Estimates, from a fitted model

compound | ML-estimated high-frequency dielectric constant
NdY3SnP2Se12 | 7.4
Rb3Ni2F7 | 2.11
orthorhombic SrLa2Si3O10 [No. 58] | 3.09
MnS2O5 | 2.99
Y2Se3 | 6.4
AlS [R3m] | 5.7
La2PdCoO6 | 6.9
NaTaN2 | 7.9